{"compound": "La4SiMg2", "space_group": "R-3m", "method": "ML-r²SCAN", "imaginary part of the interband dielectric function at 5 eV": 4.5}
{"compound": "Y6CS3Se2", "space_group": "C2/m, monoclinic", "method": "ML-r2SCAN+rVV10", "imaginary part of the interband dielectric function at 5 eV": 6.3}
{"compound": "lanthanum rhodium germanide La2RhGe", "space_group": "R3m, rhombohedral", "method": "ML-r2SCAN+rVV10", "imaginary part of the interband dielectric function at 5 eV": 7.5}
{"compound": "Co3NiGe2", "space_group": "P2/c", "method": "ML-r²SCAN", "imaginary part of the interband dielectric function at 5 eV": 10}